formula & space group & case & method & remark & result \\
\hline
BeCu2SiSe2S2 & Pmn21, no. 31 & - & ML-r²SCAN & without LO-TO splitting & maximum zone-center phonon frequency (no LO-TO splitting) 563 cm^-1 \\
In2Np2KTe2 & Cmcm, no. 63 & neutral point defect V_K, K-rich conditions & ML-r2SCAN+rVV10 & - & ΔE_f 2.02 eV \\
SrKPS4 & C2/c, no. 15 & - & ML-r2SCAN and r2SCAN+rVV10 & - & high-frequency dielectric constant 3.87 \\
NbNi3/AlGaSb2(110) metal-semiconductor junction & - & - & ML-r²SCAN & - & γ_int 0.63 J/m² \\